Machine-learning estimates, not calculations

Fm-3m Cu(100) on Fm-3m Cs2PtCl6(100) was studied in ML-r2SCAN+rVV10 (remark: this method failed a lab check: work of separation), where its interfacial work of separation equals 0.28 J/m².
Within ML-r2SCAN+rVV10, Mo$_{5}$Ge$_{3}$(100) [I4/mcm]/YbHg(100) [Pm$\bar{3}$m] is found to have an interfacial work of separation of 2.46 J/m².
ThNi$_{2}$(0001) [P6/mmm]/SrTiO$_{3}$(110) [Pm$\bar{3}$m] was studied in ML-r2SCAN+rVV10 (remark: this method failed a lab check: work of separation), where its interfacial work of separation equals 1.82 J/m².
Within ML-r2SCAN+rVV10, I4/mmm Gd2BiO2(001) on Cmcm BaPd(010) is found to have an interfacial work of separation of 1.44 J/m².